- amorphous Sb45Ga3Te44S8: ML-r²SCAN+rVV10 (remark: a learned potential made the glass) density ρ 5.67 g/cm^3
- SrMgMn2O6 (I-42m): ML-HSE predicted band gap Eg 2.97 eV
- LaKCs2F6(112) slab (P4/mmm, #123): ML-r²SCAN ionisation energy 6.89 eV
- Al7B2P8H6N (C2, #5): ML-r²SCAN r2SCAN-BTE orientationally averaged lattice thermal conductivity at 300 K in the isotopically pure limit 11.3 W m⁻¹ K⁻¹
- amorphous P2O5 on a Si substrate: ML-r²SCAN with hybrid band edges (remark: a learned potential made the glass; this method failed a lab check) CBO (P2O5 − Si) 3.93 eV
- Ni2ScSb (Fm-3m, #225): ML-r²SCAN B0 140 GPa
- Ga3ZnY4 (Im-3m, #229): ML-r²SCAN predicted band gap Eg 0.00 eV
- ordered ScSe0.5S0.5(0001) slab (R-3m, #166): an ML model of the study of adsorption in HSE06 (starting from r²SCAN's structures) H adsorption energy (HSE06) -1.04 eV
- HfTi2Au6 (Immm): ML-r²SCAN predicted band gap Eg 0.00 eV
- FHf5Pd6 (Immm, #71): ML-r²SCAN formation energy per atom -0.91 eV/atom
- CuYCaTeSe2 (Cmcm, #63), v_Se center: ML-r²SCAN+rVV10 with HSE06 band edges (remark: further charges may be stable) (+1/0) donor level above the valence band 0.63 eV
- IrNi3Zr2Si4 (P-4m2, #115): ML-r²SCAN plasma frequency 3.50 eV
- Ca3AsP (P21/c, #14): ML-G0W0 with spin-orbit coupling predicted band gap Eg 2.09 eV
- PdS2 monolayer in contact with ZrN (100): ML-r²SCAN+rVV10 with HSE06 band edges (remark: this method failed a lab check) n-type Schottky barrier 0.86 eV
- InCd2IrO6 (P21/c, #14): an ML model of an optimally tuned hybrid with spin-orbit coupling predicted band gap Eg 1.27 eV
- amorphous P82H18 at 2.191 g/cm³: ML-r²SCAN+rVV10 (remark: a learned potential made the glass) Young's modulus of elasticity 59 GPa
- Ti5BaO11 (P21/c, #14): ML-r²SCAN (remark: without LO-TO splitting) highest phonon wavenumber at q = 0 (without LO–TO splitting) 861 cm⁻¹
- P63/mmc Cr2AlC(0001) on F-43m SiGe(110), fit 2: ML-r²SCAN+rVV10 with HSE06 band edges (remark: this method failed a lab check) n-type Schottky barrier 0.63 eV
- Pd2IrV2S4 (Ibam, #72): ML-r²SCAN formation energy per atom -0.68 eV/atom
- IrRa3O5 (R-3m, #166): ML-r²SCAN+U B0 88 GPa
- ZrBi2O5 (R-3m, #166): ML-r²SCAN+rVV10 mh* 1.27 m_0
- OsNa2Br6(10-17) slab (R-3, #148): ML-r²SCAN+rVV10 specific surface energy 0.18 J m-2
- RaBaGeO4(001) slab (I4/mmm, #139): ML-r²SCAN+U ionisation energy 3.39 eV
- orthorhombic Ni2Si (101)/tetragonal Ba2HfS4 (001), lattice match 2: ML-r²SCAN+rVV10 (remark: this method failed a lab check) interfacial work of separation 1.23 J m-2
- W4InSe8 (P4/mbm, #127): ML-r²SCAN+rVV10 modulus of rigidity (G) 37.4 GPa
- In3Re on top of amorphous ZrO2: ML-r²SCAN (remark: a learned potential made the glass) unrelaxed interfacial separation energy per unit area 0.51 J m-2
- InP/InAlSb (25% In) heterostructure, strained to InP (001): ML-HSE06 with spin–orbit coupling (remark: this method failed a lab check) CBO (In0.25Al0.75Sb − InP) 0.54 eV
- AlGaSb (31.25% Al)/InAlAs (50% In) heterostructure, strained to InP (001): ML-HSE06 with spin–orbit coupling (remark: this method failed a lab check) CBO (In0.5Al0.5As − Al0.3125Ga0.6875Sb) -0.44 eV
- Si0.7La0.3OxNy glass (N/(N+O) = 0.09): ML-HSE (remark: a learned potential made the glass) predicted band gap including tail states 5.00 eV
- Ge91Sn9 glass: ML-r²SCAN with HSE06's shift (remark: a learned potential made the glass; this method failed a lab check) predicted Tauc-plot optical bandgap 0.34 eV
- body-centered cubic Ta, dilute Zr solute: ML-r²SCAN ΔH_sol (elemental solute reference) 0.67 eV
- In0.8125Al0.1875As0.8125P0.1875/In0.3125Al0.6875As0.875P0.125 heterostructure, strained to InP (001): ML-HSE06 with spin–orbit coupling (remark: this method failed a lab check) VBO (In0.8125Al0.1875As0.8125P0.1875 − In0.3125Al0.6875As0.875P0.125) 0.19 eV